compound & functional & remark & static relative permittivity ε$_r$ \\
\hline
amorphous La53Te38Al9 oxide & ML-r2SCAN & a learned potential made the glass & 18.4 \\
amorphous B53Si43N4 oxide & ML-r2SCAN & a learned potential made the glass & 3.64 \\
amorphous SiO$_2$-SrO-CaO-ZnO (molar ratio 44:34:17:5) & ML-r2SCAN & a learned potential made the glass & 9.5 \\
amorphous Ge$_{56}$Se$_{24}$As$_{20}$ & ML-r2SCAN & a learned potential made the glass & 21.3 \\